# Approximate values from a learned model (not simulated directly)

## NaYTiO4 (sodium yttrium titanium oxide) (Cmc21)
ML-HSE06 hybrid DFT results
estimated E_gap: 4.13 eV